Estimates for ideal, clean interfaces

surrogate r2SCAN+rVV10 gives Fm-3m Cu(100) on Cmc21 Al4CO4(110) (remark: this method failed a lab check: work of separation) a work of separation (WoS) of 0.8 J/m².